These calculated values have been blurred a little, so none is exact

α-quartz SiO2, substitutional germanium on the silicon sublattice paired with a vacancy on the oxygen site by approximate HSE06 (remark: the host may rearrange around Ge_Si–v_O(-2)) -> -1/-2 thermodynamic level (from VBM) 7.38 eV